Machine-learning estimates, not calculations

Crystal & Theory & Work of separation (WoS) [J/m^2] \\
\hline
hexagonal Nb$_{3}$Se$_{4}$ (11$\bar{2}$0) deposited on cubic MgCu$_{2}$ (100) & ML-predicted r2SCAN+rVV10 & 1.2 \\
Cmc21 Si2N2O(110) on Fm-3m NaI(100) & ML-predicted r2SCAN+rVV10 & 0.6 \\